crystal; space group; method; remark; result
P4/nmm SrTiN2(001) on P63/mmc MgMoN2(10-10), fit 2; -; ML-r²SCAN+rVV10 with HSE06 band edges; -; valence offset (film less substrate) -1.34 eV
crystalline Ti3Nb on amorphous ZrO2; -; ML-r2SCAN meta-GGA; a learned potential made the glass; unrelaxed work of separation 4.70 J/m²
Zr4C3N; R-3m, No. 166; ML-r2SCAN meta-GGA; -; phonon-limited resistivity at 300 K 15.2 μΩ cm
a-Ta0.76Bi0.24O2.26; -; ML-r²SCAN with HSE06's shift; "a learned potential made the glass; this method failed a lab check"; estimated Tauc gap 4.34 eV